Surrogate-model predictions

When Ca on B's site next to Sr on B's site in h-BN (P63/mmc) is calculated with ML-HSE06 (remark: shallow levels aren't counted), the transition level ε(0/1-) measured from the VBM is 2.66 eV.
We ran estimated HSE06 on Al substituting for Si next to Ba substituting for Si in 4H-SiC (P63mc, hexagonal) and found that its binding energy of the complex (> 0 is attractive) for Al_Si′ + Ba_Si′′ ⇌ (Al_Si-Ba_Si)′′′ is -0.74 eV.
We ran ML-predicted HSE06 on a vacancy of Hf next to interstitial Cr in monoclinic HfO2 (P21/c) and found that its binding energy of the complex (> 0 is attractive) for neutral pair from neutral constituents is 7.94 eV.
We ran surrogate HSE06 on Sr substituting for Al next to Zn substituting for Al in sapphire (Al2O3) and found that its binding energy of the complex (> 0 is attractive) for E_F at the VBM is 0.28 eV.
When vanadium migration by the interstitial mechanism in ZrO2 (P21/c) (monoclinic, charge +2) is calculated with ML-estimated HSE06, the migration barrier is 2.76 eV.
When B substituting for Zn next to La substituting for Zn in zinc-blende ZnTe is calculated with ML-estimated HSE06 (remark: shallow levels aren't counted), the transition level ε(2+/0) measured from the VBM is 1.72 eV.
When As substituting for P next to Si substituting for Ga in zinc-blende GaP (F-43m, cubic) is calculated with ML-estimated HSE06, the binding energy of the complex (> 0 is attractive) for neutral pair from neutral constituents is 0.02 eV.
When Si hopping between interstitial positions in ZnO (P63mc, hexagonal) (wurtzite, doubly positive) is calculated with estimated r²SCAN, the migration barrier is 0.93 eV.
When C substituting for O next to I substituting for O in B1 MgO is calculated with ML-estimated HSE06, the binding energy of the complex (> 0 is attractive) for C_O^{••} + I_O^{•} ⇌ (C_O-I_O)^{•••} is 0.68 eV.
We ran surrogate HSE06 on W substituting for Al next to interstitial N in 2H-AlN and found that its binding energy of the complex (> 0 is attractive) for W_Al^{•} + N_i′ ⇌ (W_Al-N_i)^{×} is 2.56 eV.
When P substituting for Mo next to Sr substituting for Mo in 2H-MoS2 (P63/mmc, hexagonal) is calculated with ML-HSE06 (remark: shallow levels aren't counted), the transition level ε(1-/2-) measured from the VBM is 0.84 eV.
When Be substituting for Ga next to antisite Ga on the Zn sublattice in InGaZnO4 (P2/m, monoclinic) (ordered arrangement of the alloy atoms) is calculated with ML-estimated HSE06, the binding energy of the complex (> 0 is attractive) for neutral pair from neutral constituents is 2.68 eV.
We ran ML-estimated HSE06 on Ag substituting for In next to F at an interstitial site in zinc-blende InP (remark: shallow levels aren't counted) and found that its transition level ε(0/1-) measured from the VBM is 0.34 eV.
We ran surrogate HSE06 on F at an interstitial site next to N at an interstitial site in cubic Sc2O3 (remark: shallow levels aren't counted) and found that its transition level ε(1+/0) measured from the VBM is 2.16 eV.
When Ga on Sn's site next to P on Sn's site in rutile SnO2 (P42/mnm) is calculated with ML-estimated HSE06 (remark: shallow levels aren't counted), the transition level ε(1+/0) measured from the VBM is 0.64 eV.
We ran ML-HSE06 on Mg substituting for Si next to Zr substituting for Si in β-Si3N4 (P63/m, hexagonal) and found that its binding energy of the complex (> 0 is attractive) for Mg_Si^{×} + Zr_Si^{×} ⇌ (Mg_Si-Zr_Si)^{×} is 0.55 eV.
We ran ML-HSE06 on In on Ti's site next to Y on Ti's site in tetragonal SrTiO3 (I4/mcm) and found that its binding energy of the complex (> 0 is attractive) for neutral pair from neutral constituents is 0 eV.
We ran ML-estimated HSE06 on As on O's site next to interstitial Na in α-quartz SiO2 (P3221) and found that its binding energy of the complex (> 0 is attractive) for As_O′ + Na_i^{•} ⇌ (As_O-Na_i)^{×} is 1.52 eV.
We ran ML-predicted HSE06 on Ti substituting for Y next to Cu at an interstitial site in bixbyite Y2O3 (remark: shallow levels aren't counted) and found that its transition level ε(1-/2-) measured from the VBM is 5.35 eV.
When Mo on Al's site next to Ta on Al's site in zinc-blende AlAs (F-43m) is calculated with surrogate HSE06, the binding energy of the complex (> 0 is attractive) for neutral pair from neutral constituents is 0.46 eV.
We ran ML-predicted r²SCAN on V_O-mediated As_O diffusion in HfSiO4 (I41/amd, tetragonal) (zircon-type, singly positive) and found that its migration barrier is 2.96 eV.
We ran surrogate r²SCAN on V_Ga-mediated P_Ga diffusion in GaN (P63mc, hexagonal) (wurtzite, singly negative) and found that its migration barrier is 3.43 eV.
When Sc on Ca's site next to Si on F's site in CaF2 (Fm-3m) is calculated with ML-estimated HSE06 (remark: shallow levels aren't counted), the transition level ε(2+/1+) measured from the VBM is 4.12 eV.
We ran estimated HSE06 on Mg substituting for Ga next to Re substituting for Ga in ZB GaAs and found that its binding energy of the complex (> 0 is attractive) for Mg_Ga′ + Re_Ga^{•} ⇌ (Mg_Ga-Re_Ga)^{×} is 0.35 eV.
When Al substituting for Zr next to Na substituting for Zr in HfZrO4 (Pc, monoclinic) (ordered arrangement of the alloy atoms) is calculated with ML-HSE06 (remark: shallow levels aren't counted), the transition level ε(2-/4-) measured from the VBM is 2.07 eV.
We ran ML-predicted HSE06 on Se substituting for O next to Zn substituting for La in hexagonal La2O3 (remark: shallow levels aren't counted) and found that its transition level ε(5+/3+) measured from the VBM is 1.03 eV.
When a substitutional F impurity next to H at an interstitial site in α-Ge is calculated with ML-predicted HSE06, the binding energy of the complex (> 0 is attractive) for F_Ge^{•} + H_i^{•} ⇌ (F_Ge-H_i)^{••} is 2.05 eV.
We ran ML-r²SCAN on N hopping between interstitial positions in Si (Fd-3m, cubic) (diamond-cubic, net charge 0) and found that its migration barrier is 1.01 eV.
We ran estimated HSE06 on Si substituting for O next to Zn substituting for Ga in β-Ga2O3 and found that its binding energy of the complex (> 0 is attractive) for E_F at midgap is 2.38 eV.